According to ML-r2SCAN+rVV10, a Ca(001) coating on In₂O₃(110) (bixbyite type) (remark: this method failed a lab check) has a separation work of 2.78 J/m².
At the ML-r2SCAN+rVV10 level, an Al(111) coating on rock salt-structured ZrN(110) (remark: this method failed a lab check) shows a separation work of 2.74 J/m².
According to ML-r2SCAN+rVV10, Ni(001) on MoC(10−10) (tungsten carbide structure) (remark: this method failed a lab check) has a separation work of 5.16 J/m².
According to ML-r2SCAN+rVV10, a NiAl(110) coating on berlinite-structured GaPO₄(01−12) (remark: this method failed a lab check) has a separation work of 0.89 J/m².
According to ML-r2SCAN+rVV10, Bi(0001) on CdF2(111) (fluorite structure) (remark: this method failed a lab check) has a separation work of 0.38 J/m².
At the ML-r2SCAN+rVV10 level, a Pb(111) coating on W-terminated CuAl2-structured W₂B(001) (remark: this method failed a lab check) shows a separation work of 2.54 J/m².
At the ML-r2SCAN+rVV10 level, a TiN(001) coating on CrB-structured TaB(101) (remark: this method failed a lab check) shows a separation work of 2.51 J/m².
At the ML-r2SCAN+rVV10 level, RuAl(110) on MgSiN2(100) (β-NaFeO2 structure) (remark: this method failed a lab check) shows a separation work of 2.35 J/m².
At the ML-r2SCAN+rVV10 level, an Al(111) coating on Zr-terminated 211 MAX-structured Zr₂SnC(0001) (remark: this method failed a lab check) shows a separation work of 3.48 J/m².
At the ML-r2SCAN+rVV10 level, AgMg(110) on MgTiO3(10−14) (ilmenite structure) (remark: this method failed a lab check) shows a separation work of 1.05 J/m².
At the ML-r2SCAN+rVV10 level, a Rh(111) coating on V-terminated aluminium diboride-structured VB₂(0001) (remark: this method failed a lab check) shows a separation work of 6.17 J/m².
According to ML-r2SCAN+rVV10, an Al(111) coating on Ti-terminated orthorhombic perovskite-structured CaTiO₃(010) (remark: this method failed a lab check) has a separation work of 1.29 J/m².
At the ML-r2SCAN+rVV10 level, a Cu₃Au(111) coating on rhombohedral oxyfluoride-structured YOF(0001) (remark: this method failed a lab check) shows a separation work of 0.45 J/m².
According to ML-r2SCAN+rVV10, a Rh(111) coating on N-terminated ε-Fe2N-structured Ta₂N(0001) (remark: this method failed a lab check) has a separation work of 2.75 J/m².
According to ML-r2SCAN+rVV10, a Pd(111) coating on rock salt-structured HfN(001) (remark: this method failed a lab check) has a separation work of 4.10 J/m².
At the ML-r2SCAN+rVV10 level, a Rh(001) coating on C40-structured NbSi₂(11−21) (remark: this method failed a lab check) shows a separation work of 5.25 J/m².
At the ML-r2SCAN+rVV10 level, a V(110) coating on Sc-terminated aluminium diboride-structured ScB₂(0001) (remark: this method failed a lab check) shows a separation work of 3.67 J/m².
According to ML-r2SCAN+rVV10, a CuZn(110) coating on rutile-structured RuO₂(101) (remark: this method failed a lab check) has a separation work of 1.94 J/m².
At the ML-r2SCAN+rVV10 level, Pt(001) on N-ended Ta2N(11−21) (ε-Fe2N structure) (remark: this method failed a lab check) shows a separation work of 3.49 J/m².
At the ML-r2SCAN+rVV10 level, a TiAl(101) coating on Ti-terminated orthorhombic perovskite-structured CaTiO₃(010) (remark: this method failed a lab check) shows a separation work of 1.99 J/m².
According to ML-r2SCAN+rVV10, a Pt(001) coating on calcium hexaboride-structured LaB₆(111) (remark: this method failed a lab check) has a separation work of 3.49 J/m².
At the ML-r2SCAN+rVV10 level, a Rh(111) coating on rock salt-structured HfC(001) (remark: this method failed a lab check) shows a separation work of 3.62 J/m².
At the ML-r2SCAN+rVV10 level, AgMg(110) on GeO2(100) (rutile structure) (remark: this method failed a lab check) shows a separation work of 1.55 J/m².